Surrogate-model predictions for possibly hypothetical materials

ML-r2SCAN run on Al4Hf3Lu2N12Ta6 (I4/m) finished: vibrational Helmholtz free energy at 298 K = 36 meV/atom
ML-r2SCAN run on Ag6CuO28Te10 (Cc) finished: vibrational Helmholtz free energy at 298 K = 21 meV/atom
ML-r2SCAN+U run on CoGeO4Zn (Imma) finished: vibrational Helmholtz free energy at 298 K = 47 meV/atom
ML-r2SCAN+rVV10 run on BrF6O2Ta (P2/c) finished: vibrational Helmholtz free energy at 298 K = 14 meV/atom
ML-r2SCAN run on TiMoP (P-62m) finished: vibrational Helmholtz free energy at 298 K = 19 meV/atom
ML-r2SCAN+U run on F6K2MgNi (P4/mmm) finished: vibrational Helmholtz free energy at 298 K = 11 meV/atom
ML-r2SCAN run on Sc5As3O (P63/mcm) finished: vibrational Helmholtz free energy at 298 K = -2 meV/atom
ML-r2SCAN+rVV10 run on AgAuCl6Fr2 (I4/mmm) finished: vibrational Helmholtz free energy at 298 K = -59 meV/atom
ML-r2SCAN run on cesium vanadium trioxide (Pbcm) finished: vibrational Helmholtz free energy at 298 K = 13 meV/atom
ML-r2SCAN run on F6Rb3Tb (I4/mmm) finished: vibrational Helmholtz free energy at 298 K = -34 meV/atom
ML-r2SCAN run on MgZn2As2 (P-3m1) finished: vibrational Helmholtz free energy at 298 K = -33 meV/atom
ML-r2SCAN run on Mg2V3 (C2/m) finished: vibrational Helmholtz free energy at 298 K = -1 meV/atom
ML-r2SCAN run on copper cadmium germanium sulfide (Pmn2_1) finished: vibrational Helmholtz free energy at 298 K = -14 meV/atom
ML-r2SCAN+U run on InMo2O5 (Pbam) finished: vibrational Helmholtz free energy at 298 K = 40 meV/atom
ML-r2SCAN+U run on NbVO4 (I-42d) finished: vibrational Helmholtz free energy at 298 K = 49 meV/atom
ML-r2SCAN run on FeO21Sc6W3Y (Imm2) finished: vibrational Helmholtz free energy at 298 K = 47 meV/atom
ML-r2SCAN+rVV10 run on RbSe2Sm (R-3m) finished: vibrational Helmholtz free energy at 298 K = -53 meV/atom
ML-r2SCAN run on Ba2DyAlO5 (P21) finished: vibrational Helmholtz free energy at 298 K = 15 meV/atom
ML-r2SCAN+rVV10 run on AlFTe (P-1) finished: vibrational Helmholtz free energy at 298 K = -7 meV/atom
ML-r2SCAN+rVV10 run on CaCu2SiSe3S (P1) finished: vibrational Helmholtz free energy at 298 K = -26 meV/atom
ML-r2SCAN run on W2N (P63/mmc) finished: vibrational Helmholtz free energy at 298 K = 18 meV/atom
ML-r2SCAN run on Hf2N2Te (P6_3/mmc) finished: vibrational Helmholtz free energy at 298 K = 15 meV/atom
ML-r2SCAN+rVV10 run on Ca2GeS4 (Pnma) finished: vibrational Helmholtz free energy at 298 K = -5 meV/atom
ML-r2SCAN run on Eu2KNbO10Pd2 (R3m) finished: vibrational Helmholtz free energy at 298 K = 34 meV/atom
ML-r2SCAN+rVV10 run on calcium tetrafluoroborate (C2/c) finished: vibrational Helmholtz free energy at 298 K = 49 meV/atom
ML-r2SCAN+rVV10 run on Ba5Cd5Te6S4 (Pnma) finished: vibrational Helmholtz free energy at 298 K = -58 meV/atom
ML-r2SCAN run on FHfS2 (C2/m) finished: vibrational Helmholtz free energy at 298 K = 2 meV/atom
ML-r2SCAN+rVV10 run on K3Se4Ta (C222) finished: vibrational Helmholtz free energy at 298 K = -55 meV/atom
ML-r2SCAN run on Ag2Bi2S5Zn (Cm) finished: vibrational Helmholtz free energy at 298 K = -42 meV/atom
ML-r2SCAN run on Ca2Pd2Zn (C2/c) finished: vibrational Helmholtz free energy at 298 K = -40 meV/atom
ML-r2SCAN run on CuF5Mn (C2/c) finished: vibrational Helmholtz free energy at 298 K = 16 meV/atom
ML-r2SCAN+U run on CuO2Pd (I4_122) finished: vibrational Helmholtz free energy at 298 K = 37 meV/atom